Task: estimate the ML-r2SCAN meta-GGA result for ordered CdSn₀.₅Ge₀.₅P₂ (I4̄).
Answer: αh 0.203